Machine-learning estimates, not calculations

crystal, system, functional, binding energy evaluated at the host's own trapped hole's level [eV]
polar orthorhombic HfO2, Li interstitial directly beside one La atom in place of a host Hf atom, surrogate HSE06, -0.02